| formula | space group | functional | remark | result |
|---|---|---|---|---|
| Ge0.875Sn0.125/In0.6875Ga0.3125P on InP(001) | - | ML-HSE06 with spin–orbit coupling | this method failed a lab check | ΔEc (In0.6875Ga0.3125P relative to Ge0.875Sn0.125) 0.34 eV |
| OsSb2O7 | Cmmm, #65 | ML-r²SCAN+rVV10 | - | predicted band-gap energy 0.03 eV |
| TiN(001)/Ti-terminated Ti2GaC(0001) (211 MAX type) interface | - | ML-r²SCAN+rVV10 | this method failed a lab check | interfacial cleavage energy 2.98 J/m2 |
| Bi(0001)/ZnGa2O4(001) (spinel type) interface | - | ML-r²SCAN+rVV10 with HSE06 band edges | - | Schottky barrier Φn 1.04 eV |